formula; space group; system; theory; heat-capacity-weighted anharmonic linewidth-to-frequency ratio in percent
Mo3Cu2O8; P63mc, No. 186; at 300 kelvin; ML-r2SCAN+U; 2.54
Cr8InZn3S16; R3m, No. 160; at 300 kelvin; ML-r²SCAN; 0.62
NiIn2F9; P321; at 300 K; ML-r2SCAN+U; 3.64
ZnAg2SiTe3S; Cm, No. 8; at 300 kelvin; ML-r2SCAN+rVV10; 5.23
Bi2YbO4Cl; P4/mmm, No. 123; at 300 kelvin; ML-r²SCAN; 2.43
Sr2Sn; Pnma; at 300 K; ML-r²SCAN; 1.97
Ni3BO8; C222; at 300 K; ML-r²SCAN; 1.06
GeAsSe; Pnna, No. 52; at 300 kelvin; ML-r2SCAN+rVV10; 0.70
Pa3IrO9; Pbcn, No. 60; at 300 kelvin; ML-r²SCAN; 1.96
PuAc3Na4S8; R-3m, No. 166; at 300 kelvin; ML-r2SCAN+rVV10; 3.49
CsCa12Si4O26Se2F; R-3m, No. 166; at 300 kelvin; ML-r²SCAN; 2.48
MgDyRbSe3; Cm, No. 8; at 300 kelvin; ML-r2SCAN+rVV10; 1.82